Ir2ZrAl (I4/mmm)
functional: ML-DFT (r2SCAN)
DOS at the Fermi level: 0.209 per eV per atom

Tb9Sb5O5 (P4/n)
functional: ML-DFT (r2SCAN)
DOS at the Fermi level: 0.223 per eV per atom

tetragonal Ni12CuSn3 (P4/mmm)
functional: ML-DFT (r2SCAN)
DOS at the Fermi level: 0.74 per eV per atom

monoclinic Ca9Sc3Co4Pd2 (C2/c)
functional: ML-DFT (r2SCAN)
DOS at the Fermi level: 0.585 per eV per atom

orthorhombic TiV4As3 (Pnma)
functional: ML-DFT (r2SCAN)
DOS at the Fermi level: 0.500 per eV per atom

cubic MoMnCu4 (F-43m)
functional: ML-DFT (r2SCAN)
DOS at the Fermi level: 0.549 per eV per atom

Ni2NO (P-6m2)
functional: ML-DFT (r2SCAN)
DOS at the Fermi level: 0.496 per eV per atom

La6RhPt5 (C2/m)
functional: ML-DFT (r2SCAN)
DOS at the Fermi level: 0.494 per eV per atom

monoclinic Y9Sn6AsRuI15 (P2/m)
functional: ML-r2SCAN+rVV10
DOS at the Fermi level: 0.152 per eV per atom

hexagonal Sc3Y2Pt3 (P6_3/mcm)
functional: ML-DFT (r2SCAN)
DOS at the Fermi level: 0.93 per eV per atom

Ca2Zn3Al (Cm)
functional: ML-DFT (r2SCAN)
DOS at the Fermi level: 0.408 per eV per atom

hexagonal MgAlGaGe2 (P6_3/mmc)
functional: ML-DFT (r2SCAN)
DOS at the Fermi level: 0.180 per eV per atom